Estimated by a model fitted to DFT

Within ML-hybrid DFT (HSE06), the Ta_{Hf}-Co_{i} associate in monoclinic hafnium oxide (space group P21/c) (remark: shallow levels aren't counted) is found to have a transition level below conduction band (0/-1) of 0.69 eV.
Within surrogate hybrid DFT (HSE06), the Hf_{Cd}-Ta_{Cd} associate in cadmium telluride (remark: shallow levels aren't counted) is found to have a transition level below conduction band (+3/+1) of 0.3 eV.